Learned estimates of DFT results for materials that may not exist (not first-principles results)

* FeCr2S4 (C2/m), (20-1) surface: ML-r2SCAN+rVV10 ionization energy 5.3 eV
* bilayer TcO3F: ML-r2SCAN+rVV10 (remark: this method failed a lab check) work of separation 0.28 J/m²
* orthorhombic BaCaZnAs2 (Cmc21): ML-r2SCAN and r2SCAN+rVV10 electronic permittivity 9
* Ba2Ti3O8 (P4332): ML-HSE06 estimated band gap 4.4 eV
* BaTbMn2O5 (P4/nmm): ML-r2SCAN+U (remark: without LO-TO splitting) top optical phonon 592 cm-1
* tetragonal KIn4I5 (I4/m): ML-r2SCAN+rVV10 and HSE06 electronic permittivity 5.9
* orthorhombic RbY(SeO3)2 (Pnma): ML-r2SCAN static permittivity 8
* ruthenium containing dissolved sulfur at 850 kelvin: ML-r2SCAN free energy of segregation to grain boundaries -1.6 eV